| Compound | Space group | Case | Method | Remark | Result |
|---|---|---|---|---|---|
| 90.5In2O3–9.5ZrO2 glass (mol%) | - | - | ML-r2SCAN | a learned potential made the glass | static k value 17 |
| V4Mo3C8 | I4/mmm | - | ML-r2SCAN | - | ΔEf -0.2 eV atom⁻¹ |
| Ag33Ge13Te54 glass | - | - | ML-r²SCAN+rVV10 | a learned potential made the glass | Young's modulus E 33 GPa |
| interface of GaAs0.75Sb0.25 with Cd0.875Mg0.125S0.8125Te0.1875 on GaAs(001) | - | - | ML-HSE06 + spin-orbit coupling | this method failed a lab check | valence band offset (GaAs0.75Sb0.25 relative to Cd0.875Mg0.125S0.8125Te0.1875) 1.1 eV |
| interface of AgNbO3 with PbSnO3 on LaScO3(001) | - | - | an ML model of a dielectric-dependent hybrid + spin-orbit coupling | this method failed a lab check | valence band offset (AgNbO3 relative to PbSnO3) 0.3 eV |
| Al8Tl3In2Sb10P11 | P-1 | interstitial Al, in the growth that favours it most | ML-r²SCAN+rVV10 with HSE06 band edges | further charges may be stable | defect formation energy at mid-gap 2.4 eV |
| Zr3AgRh7 | P1 | - | ML-r2SCAN | - | intrinsic resistivity at 300 K 39 μΩ·cm |
| ZrFe5Ga7(031) surface | Imm2 | - | ML-r2SCAN | - | surface energy γ 1.6 J m-2 |
| PdAl | P21/m | neutral missing palladium atom, palladium-rich environment | ML-r2SCAN | - | E_form 2.2 eV |
| Ba3Nb2O8(0001)/SrO(100) interface | - | - | ML-r²SCAN+rVV10 with HSE06 band edges | - | valence band offset (Ba3Nb2O8 relative to SrO) -1.6 eV |
| interface of MgS with In0.25Al0.25Ga0.5As0.5625Sb0.4375 on InP(001) | - | - | ML-HSE06 + spin-orbit coupling | this method failed a lab check | valence band offset (MgS relative to In0.25Al0.25Ga0.5As0.5625Sb0.4375) -2.4 eV |
| LuMg(111) contact on BaSe(100) | - | - | ML-r²SCAN+rVV10 with HSE06 band edges | this method failed a lab check | Ec − EF at the interface 0.1 eV |
| amorphous SiO2/HfO2 with a mixed-oxide dipole layer (75% Nd, 25% Ca) | - | - | ML-r2SCAN | a learned potential made the glass; this method failed a lab check; the HfO2 is largely crystalline | threshold voltage shift -0.69 V |
| Ag2Ga3As4 | P-4m2 | Ag and As on each other's sites, charge: 0 | ML-r2SCAN | - | ΔE for site exchange of a nearby atom pair 1.0 eV |
| Sr4Ga2NiPt(112) surface | Cccm | - | ML-RPBE | - | N adsorption energy (RPBE) -0.5 eV |
| interface of GaP0.625Sb0.375 with AlAs0.9375Sb0.0625 on In0.9375Ga0.0625P(001) | - | - | ML-HSE06 + spin-orbit coupling | this method failed a lab check | conduction band offset (AlAs0.9375Sb0.0625 relative to GaP0.625Sb0.375) -0.1 eV |